Estimates from a network trained on simulations for known or invented materials

glassy Al0.7Zr0.18Hf0.12Ox was studied in ML-r2SCAN+rVV10 (remark: a learned potential made the glass), where its density equals 4.63 g/cm³.
Within ML-r2SCAN+rVV10, amorphous Sn4Te76S20 (remark: a learned potential made the glass) is found to have a density of 5.28 g/cm³.
Within ML-r2SCAN+rVV10, glassy Sb–Se–S (24 at.% Sb, 43 at.% Se and 33 at.% S) (remark: a learned potential made the glass) is found to have a density of 4.25 g/cm³.
amorphous Co84B11Ga5 was studied in ML-r2SCAN (remark: a learned potential made the glass), where its density equals 8.59 g/cm³.
Within ML-r2SCAN, melt-quenched amorphous Fe–Hf–La (63 at.% Fe, 23 at.% Hf and 14 at.% La) (remark: a learned potential made the glass) is found to have a density of 9.15 g/cm³.
amorphous Ba57S15Te28 was studied in ML-r2SCAN+rVV10 (remark: a learned potential made the glass), where its density equals 4.97 g/cm³.
melt-quenched amorphous Mo–Cu–Hf (59 at.% Mo, 26 at.% Cu and 15 at.% Hf) was studied in ML-r2SCAN (remark: a learned potential made the glass), where its density equals 10.65 g/cm³.
Within ML-r2SCAN+rVV10, amorphous In61Te39 (remark: a learned potential made the glass) is found to have a density of 6.12 g/cm³.
glassy Ga0.46P0.27Zr0.27Ox was studied in ML-r2SCAN+rVV10 (remark: a learned potential made the glass), where its density equals 4.24 g/cm³.
glassy Si-Hf-O-N (cation ratio Si:Hf = 51:49, N/(N+O) = 0.2) was studied in ML-r2SCAN+rVV10 (remark: a learned potential made the glass), where its density equals 5.99 g/cm³.
amorphous Sr49Zr24Al14Si13 oxynitride with 34% N was studied in ML-r2SCAN+rVV10 (remark: a learned potential made the glass), where its density equals 4.34 g/cm³.
glassy Al0.51Hf0.32Si0.17Ox was studied in ML-r2SCAN+rVV10 (remark: a learned potential made the glass), where its density equals 5.35 g/cm³.